Values estimated by a neural network for materials that may not exist

monoclinic Y₃Pt₄Zn₂ [C2/m, monoclinic] | ML-DFT-r2SCAN | largest principal value of ωp: 4.57 eV